Surrogate-model predictions

Crystal & Method & Remark & Result \\
\hline
ZrGe$_{2}$(001) [Cmcm]/K$_{3}$Sb(10$\bar{1}$1) [P6$_{3}$/mmc] interface & estimated r2SCAN+rVV10 & this method failed a lab check: work of separation & ideal work of separation (W$_{sep}$) 0.6 J/m2 \\
V$_{3}$Ge(111) [Pm$\bar{3}$n]/BaTiSi$_{3}$O$_{9}$(0001) [P$\bar{6}$c2] interface & estimated r2SCAN+rVV10 & this method failed a lab check: work of separation & ideal work of separation (W$_{sep}$) 2.1 J/m2 \\
Ba$_{2}$ZrO$_{4}$(001) [I4/mmm]/SrZrO$_{3}$(101) [Pnma] interface & estimated r2SCAN+rVV10 & - & ideal work of separation (W$_{sep}$) 2.5 J/m2 \\
Os(0001)–ZrO$_{2}$(001) (baddeleyite structure) interface & estimated r2SCAN+rVV10 & this method failed a lab check: a work of adhesion's change between two substrates & separation work 1.7 J/m2 \\
P-62m Pd2Si(0001) on Fd-3m MgCu2(111) & estimated r2SCAN+rVV10 & - & ideal work of separation (W$_{sep}$) 2.9 J/m2 \\
GaP(110) [F$\bar{4}$3m]/InGaSb$_{2}$(100) [P$\bar{4}$m2] [zincblende (110)] interface & estimated r2SCAN+rVV10 & - & ideal work of separation (W$_{sep}$) 0.7 J/m2 \\
Fm-3m DyH2(110) on P2/c LuTaO4(010) & estimated r2SCAN+rVV10 & this method failed a lab check: work of separation & ideal work of separation (W$_{sep}$) 1.1 J/m2 \\
P-3m1 SrMg2Bi2(10-11) on P-3m1 Er2O2Se(01-11) & estimated r2SCAN+rVV10 & - & ideal work of separation (W$_{sep}$) 0.7 J/m2 \\
MgTiO$_{3}$(0001) [R$\bar{3}$]/Fe$_{2}$O$_{3}$(0001) [R$\bar{3}$c] interface & estimated r2SCAN+rVV10 & - & ideal work of separation (W$_{sep}$) 3 J/m2 \\
B$_{6}$P(0001) [R$\bar{3}$m]/TiO$_{2}$(101) [I4$_{1}$/amd] interface & estimated r2SCAN+rVV10 & - & ideal work of separation (W$_{sep}$) 2.5 J/m2 \\
AgTcO$_{4}$(101) [I4$_{1}$/a]/GdNbO$_{4}$(110) [C2/c] interface & estimated r2SCAN+rVV10 & - & ideal work of separation (W$_{sep}$) 1.4 J/m2 \\
In(001) [I4/mmm]/La$_{10}$Si$_{8}$O$_{3}$(10$\bar{1}$0) [P6/mmm] interface & estimated r2SCAN+rVV10 & - & ideal work of separation (W$_{sep}$) 1.6 J/m2 \\
Pm-3m RuAl(111) on P3121 Se(10-10) & estimated r2SCAN+rVV10 & this method failed a lab check: work of separation & ideal work of separation (W$_{sep}$) 3.5 J/m2 \\
Pmmn TaNi3(001) on Fm-3m InTe(111) & estimated r2SCAN+rVV10 & - & ideal work of separation (W$_{sep}$) 2.3 J/m2 \\
TiGa$_{3}$(101) [I4/mmm]/SnO$_{2}$(101) [P4$_{2}$/mnm] interface & estimated r2SCAN+rVV10 & this method failed a lab check: work of separation & ideal work of separation (W$_{sep}$) 2.6 J/m2 \\
ScNi$_{2}$(111) [Fd$\bar{3}$m]/Cu(110) [Fm$\bar{3}$m] interface & estimated r2SCAN+rVV10 & - & ideal work of separation (W$_{sep}$) 3.5 J/m2 \\
Fm-3m ThP(100) on P21/m ZrTe3(001) & estimated r2SCAN+rVV10 & - & ideal work of separation (W$_{sep}$) 1.1 J/m2 \\
CaS(100) [Fm$\bar{3}$m]/Gd$_{3}$BiO$_{3}$(20$\bar{1}$) [C2/m] interface & estimated r2SCAN+rVV10 & - & ideal work of separation (W$_{sep}$) 0.8 J/m2 \\
Pm-3m LiTl(111) on P63/mmc Sr(10-11) & estimated r2SCAN+rVV10 & - & ideal work of separation (W$_{sep}$) 1.5 J/m2 \\
PrMg(100) [Pm$\bar{3}$m]/HfW$_{2}$(100) [Fd$\bar{3}$m] interface & estimated r2SCAN+rVV10 & - & ideal work of separation (W$_{sep}$) 3.6 J/m2 \\
Ag$_{2}$SiO$_{3}$(001) [P2$_{1}$2$_{1}$2$_{1}$]/ZnCO$_{3}$(10$\bar{1}$4) [R$\bar{3}$c] interface & estimated r2SCAN+rVV10 & - & ideal work of separation (W$_{sep}$) 0.8 J/m2 \\
Ir(111) [Fm$\bar{3}$m]/GaN(111)B [F$\bar{4}$3m] interface & estimated r2SCAN+rVV10 & this method failed a lab check: work of separation & ideal work of separation (W$_{sep}$) 2.9 J/m2 \\
CoPt(001) [P4/mmm]/CdGeAs$_{2}$(110) [I$\bar{4}$2d] interface & estimated r2SCAN+rVV10 & this method failed a lab check: work of separation & ideal work of separation (W$_{sep}$) 2.9 J/m2 \\
MgSiAs$_{2}$(101) [I$\bar{4}$2d]/TiPtGe(110) [F$\bar{4}$3m] interface & estimated r2SCAN+rVV10 & - & ideal work of separation (W$_{sep}$) 2.1 J/m2 \\
YB$_{4}$(100) [P4/mbm]/RuAl$_{2}$(001) [Fddd] interface & estimated r2SCAN+rVV10 & this method failed a lab check: work of separation & ideal work of separation (W$_{sep}$) 2.4 J/m2 \\
Mo(110) [Im$\bar{3}$m]/Mo$_{3}$Ga(111) [Pm$\bar{3}$n] interface & estimated r2SCAN+rVV10 & - & ideal work of separation (W$_{sep}$) 4.8 J/m2 \\
Im-3m Ta(110) on Pnnm FeSe2(101) & estimated r2SCAN+rVV10 & this method failed a lab check: work of separation & ideal work of separation (W$_{sep}$) 3.2 J/m2 \\
Os(0001) [P6$_{3}$/mmc]/InAs(110) [F$\bar{4}$3m] interface & estimated r2SCAN+rVV10 & this method failed a lab check: work of separation & ideal work of separation (W$_{sep}$) 2.4 J/m2 \\
FeSn(20$\bar{2}$1) [P6/mmm]/HoTl(100) [Pm$\bar{3}$m] interface & estimated r2SCAN+rVV10 & - & ideal work of separation (W$_{sep}$) 2.6 J/m2 \\
La(001)–Ta-terminated TaB$_{2}$(0001) (aluminium diboride structure) interface & estimated r2SCAN+rVV10 & this method has passed no lab check, and failed one on pairs that react & separation work 2.9 J/m2 \\
Ca(111)–MgF$_{2}$(110) (rutile structure) interface & estimated r2SCAN+rVV10 & this method failed a lab check: a work of adhesion's change between two substrates & separation work 0.7 J/m2 \\
ZnRh$_{2}$O$_{4}$(100) [Fd$\bar{3}$m]/HfPdSn(110) [F$\bar{4}$3m] interface & estimated r2SCAN+rVV10 & - & ideal work of separation (W$_{sep}$) 3.4 J/m2 \\